# Output of a DFT surrogate (not calculations)

[an ML model of a dielectric-dependent hybrid + spin-orbit coupling] Ba0.5Sr0.5ZrO3/La0.5Y0.5LuO3 on KTaO3(001) (remark: this method failed a lab check): CBO (second layer relative to the first layer) = 1.95 eV
[an ML model of a dielectric-dependent hybrid + spin-orbit coupling] PbZrxTi1−xO3 (x = 0.75)/Sr0.5Pb0.5Hf0.75Ti0.25O3, pseudomorphic on NdScO3(001) (remark: this method failed a lab check): CBO (second layer relative to the first layer) = 0.28 eV
[an ML model of a dielectric-dependent hybrid + spin-orbit coupling] BaxSr1−xTiO3 (x = 0.5)/AgNbO3, pseudomorphic on La0.5Y0.5ScO3(001) (remark: this method failed a lab check): CBO (second layer relative to the first layer) = -0.50 eV
[an ML model of a dielectric-dependent hybrid + spin-orbit coupling] CaHfO3/LaxBi1−xScO3 (x = 0.5), pseudomorphic on LaAl0.5Ga0.5O3(001) (remark: this method failed a lab check): CBO (second layer relative to the first layer) = -1.59 eV
[an ML model of a dielectric-dependent hybrid + spin-orbit coupling] β-(AlxGa1−x)2O3 (x = 0.625)/β-AlxIn1−xGaO3 (x = 0.75), pseudomorphic on β-Al0.75Ga1.25O3(001) (remark: this method failed a lab check): CBO (second layer relative to the first layer) = -0.76 eV
[an ML model of a dielectric-dependent hybrid + spin-orbit coupling] SrSnO3/Ba0.5Ca0.5TiO3 on PbHfO3(001) (remark: this method failed a lab check): CBO (second layer relative to the first layer) = -0.05 eV
[an ML model of a dielectric-dependent hybrid + spin-orbit coupling] Ba0.5Pb0.5Hf0.75Sn0.25O3/YLuO3, pseudomorphic on SrSn0.5Ti0.5O3(001) (remark: this method failed a lab check): CBO (second layer relative to the first layer) = 2.49 eV
[an ML model of a dielectric-dependent hybrid + spin-orbit coupling] β-(AlxGa1−x)2O3 (x = 0.375)/β-AlxIn1−xGaO3 (x = 0.5), pseudomorphic on β-Al0.75In0.5Ga0.75O3(−201) (remark: this method failed a lab check): CBO (second layer relative to the first layer) = -0.31 eV